None of the values below was calculated or measured; each is a machine-learned estimate of what the named method would yield. Some random noise has been added.

If you need the E<sub>bind</sub> (neutral pair from neutral constituents, > 0 is attractive) for the nitrogen–platinum complex (N<sub>i</sub>–Pt<sub>i</sub>) in zinc-blende SiC, estimated HSE06 gives 2.7 eV.
In the estimated HSE06 description of the Zr–Ru complex (Zr_i–Ru_i) in 2H-AlN, the binding energy (neutral pair from neutral constituents, energy released on pairing) is 0.62 eV.
Result for a complex of an interstitial Ru atom and Bi at the B position in cubic boron nitride (F-43m, No. 216), estimated HSE06 level, association energy (positive = bound) for neutral defects: 0.54 eV.
With the estimated HSE06 functional, the association energy for neutral defects (energy cost of separating the pair) for the Li–B complex (Li_i–B_i) in 4H-SiC works out to 0.6 eV.
As for Zn_i–Ni_In in bixbyite indium sesquioxide, the E_bind for neutral pair from neutral constituents (energy released on pairing) with estimated HSE06 comes out at 2.05 eV.
System: a defect pair of a N atom occupying an As lattice site and a Fe atom occupying a Ga lattice site (N_As–Fe_Ga) in cubic GaAs; functional: estimated HSE06; binding energy (positive if they attract) (between neutral defects): 0.21 eV.
Question: For the Au_Cd–Au_Cd pair in cubic cadmium telluride, what is the binding energy of the complex (neutral pair from neutral constituents, positive if bound) in estimated HSE06? Answer: 0.0 eV.
If you need the binding energy (positive if they attract) (between neutral defects) for Mg on W's site next to interstitial B in 2H-WSe2 (P63/mmc), estimated HSE06 gives 1.7 eV.
This section concerns a defect pair of O-site Te and an interstitial H atom in O4 Si1 Zr1 (No. 141), whose binding energy (positive if they attract) (between neutral defects) in estimated HSE06 is -0.5 eV.
